Estimated by a model fitted to DFT

Li on Hf's site next to interstitial N in HfO2 [Pca21] was studied in estimated hybrid DFT (HSE06), where its pair binding energy (positive means attraction) for Fermi level at the host's own trapped hole's level equals 1.34 eV.
Vanadium (V, which isn't a vacancy) on C's site next to interstitial F in 3C-SiC [F-43m] was studied in ML-hybrid DFT (HSE06), where its pair binding energy (positive means attraction) for (vanadium_C–Fᵢ)⁰ from vanadium_C⁺ + Fᵢ⁻ equals 1.39 eV.
The C–S complex (C_O–S_O) in α-aluminium oxide [R3̄c] was studied in estimated hybrid DFT (HSE06), where its pair binding energy (positive means attraction) for (C_O–S_O)⁻ from C_O⁻ + S_O⁰ equals 0.48 eV.
The Au–Au complex (Au_Si–Au_Si) in diamond cubic elemental silicon was studied in surrogate hybrid DFT (HSE06), where its pair binding energy (positive means attraction) for EF at midgap equals 1.57 eV.